{"formula": "KNaMgGeO4", "sg": "Pca21", "xc": "ML-r²SCAN", "Debye temperature θD from the average phonon frequency [K]": 648}
{"formula": "PtAgSc3O6", "sg": "C2/c", "xc": "ML-r²SCAN", "Debye temperature θD from the average phonon frequency [K]": 638}
{"formula": "PtZnCu2Te4", "sg": "I-42m", "xc": "ML-r²SCAN", "Debye temperature θD from the average phonon frequency [K]": 233}
{"formula": "YAu2Al2", "sg": "P4/nmm", "xc": "ML-r²SCAN", "Debye temperature θD from the average phonon frequency [K]": 311}
{"formula": "Ga2Al2TiO8", "sg": "P2/m", "xc": "ML-r2SCAN+U", "Debye temperature θD from the average phonon frequency [K]": 832}
{"formula": "Cs2PoO3", "sg": "P321", "xc": "ML-r²SCAN", "Debye temperature θD from the average phonon frequency [K]": 393}
{"formula": "Rb5Pr4Ge2Pt2O16F", "sg": "P1", "xc": "ML-r²SCAN", "Debye temperature θD from the average phonon frequency [K]": 568}
{"formula": "Cu2Co2YGe2", "sg": "Pnma", "xc": "ML-r²SCAN", "Debye temperature θD from the average phonon frequency [K]": 327}
{"formula": "Al2CdSe4", "sg": "I-4", "xc": "ML-r2SCAN+rVV10", "Debye temperature θD from the average phonon frequency [K]": 360}
{"formula": "RbHTeO4", "sg": "P-1", "xc": "ML-r²SCAN", "Debye temperature θD from the average phonon frequency [K]": 994}
{"formula": "SrNaSb", "sg": "Pnma", "xc": "ML-r2SCAN+rVV10", "Debye temperature θD from the average phonon frequency [K]": 219}
{"formula": "GeAs2S", "sg": "Pmn21", "xc": "ML-r2SCAN+rVV10", "Debye temperature θD from the average phonon frequency [K]": 339}
{"formula": "CsRbAl2Se4", "sg": "Fddd", "xc": "ML-r2SCAN+rVV10", "Debye temperature θD from the average phonon frequency [K]": 304}
{"formula": "BGO (Bi4Ge3O12)", "xc": "ML-r²SCAN", "Debye temperature θD from the average phonon frequency [K]": 643}
{"formula": "Sb2Ti2Te5", "sg": "P-3m1", "xc": "ML-r2SCAN+rVV10", "Debye temperature θD from the average phonon frequency [K]": 222}
{"formula": "Ag2Mg2Sr3As4", "sg": "P-3m1", "xc": "ML-r²SCAN", "Debye temperature θD from the average phonon frequency [K]": 265}